Calculated results with some random noise added

β-gallium oxide, complex formed by a calcium-on-gallium substitution and a germanium-on-gallium substitution (CaGa–GeGa)
functional: approximate HSE06 hybrid DFT
complex binding energy (neutral defects, positive if bound): 3.98 eV

low quartz (silica), complex formed by a carbon-on-oxygen substitution and a phosphorus-on-silicon substitution (CO–PSi)
functional: approximate HSE06 hybrid DFT
complex binding energy (C_O[-] + P_Si[+] → (C_O–P_Si)[0], positive if bound): 2.5 eV